Estimates for ideal, clean interfaces

crystal & method & separation work [J/m2] \\
\hline
CdSiAs$_2$(101) deposited on LiI(110) & ML-predicted r²SCAN+rVV10 & 0.4 \\